Approximate values from a learned model for materials that may not exist (not calculations)

ML-DFT (r2SCAN) run on Sr8Mg7PH29 (space group P3m1, no. 156) finished: predicted band gap = 2.4 eV
ML-DFT (r2SCAN) run on LiTaF6 (space group Fm-3m, no. 225) finished: formation energy = -3.5 eV/atom